| crystal | space group | method | estimated least direct gap [eV] |
|---|---|---|---|
| Ca₈YMg₂SeF₂₁ | C2/m, monoclinic | ML-DFT-HSE06 | 5.25 |
| Lu₃In₃Cr₂O₁₂ | Ia-3d, cubic | ML-r²SCAN+U | 1.92 |
| Cs₂CaMgSnTe₆ | Fdd2, orthorhombic | ML-r²SCAN+rVV10 | 1.15 |
| MgInGaSe₄ | P4₁22, tetragonal | ML-DFT-r2SCAN | 0.88 |